Surrogate-model predictions

Formula & System & Method & Migration barrier [eV] \\
\hline
SiC & +3 state of interstitial Fe, 4H & ML-predicted r2SCAN & 2.77 \\